ML estimates for possibly hypothetical materials (not simulated directly):

Sr6CuH12Pd6 (R3m) was studied in ML-r²SCAN, where its shear modulus equals 25.2 GPa. Within an ML model of a learned potential, amorphous As23Sb23Te41Se13 is found to have a density ρ of 5.54 g cm⁻³. Within ML-r²SCAN with HSE06 band edges, a sulfur vacancy defect (Vac_S) in LaGd3S6 (P21/m) (under the most favorable growth conditions for the defect) (remark: further charges may be stable) is found to have a defect formation enthalpy with the Fermi energy at midgap of -0.83 eV. Within ML-HSE, FrI2F (P4/mmm) is found to have an electronic part of the relative permittivity (ε_el) of 3.55. CaZnSnN2 (P3121) was studied in ML-r²SCAN, where its shear modulus equals 48.9 GPa. Within ML-HSE, Ba4FeTaO8 (Cmmm) is found to have an electronic part of the relative permittivity (ε_el) of 4.22. The (105) surface plane of Ru3In2Sb5 (I4/mmm) was studied in ML-RPBE, where its ΔE_ads(CO) at the RPBE level equals -1.68 eV. Fm-3m ZrN(100) on C2/c CaAl4O7(11-1) was studied in ML-r²SCAN+rVV10 (remark: this method failed a lab check), where its work of separation per unit area equals 1.54 J/m2. LaGa (Cmcm) was studied in ML-r²SCAN, where its room-temperature resistivity equals 78 micro-ohm cm. Within ML-r²SCAN, Ca3Ir2Zn (R-3c) is found to have an E_form of -0.38 eV atom⁻¹. Y28AlSb3S15O5 (P21/m) was studied in ML-r²SCAN+rVV10, where its E_form equals -2.14 eV atom⁻¹. The (10-10) surface of KLiSO4 (P63) (from the bulk band edges) was studied in ML-HSE, where its valence band maximum below the vacuum level equals 7.39 eV. A neutral nitrogen vacancy defect (Vac_N) in La2Mn2Si2N (C2/m) (in the nitrogen-rich limit) was studied in ML-r²SCAN, where its defect formation energy equals 3.02 eV. The (01-15) surface of Ba3Al3P5 (R-3c) (from the bulk band edges) was studied in ML-HSE, where its valence band maximum below the vacuum level equals 4.30 eV. Within ML-r²SCAN, CaInAlTe4 (P4/nbm) is found to have an E_form of -0.88 eV atom⁻¹. Within ML-r²SCAN+rVV10, BaAgBr3 (P21/c) is found to have a shear modulus of 8.6 GPa.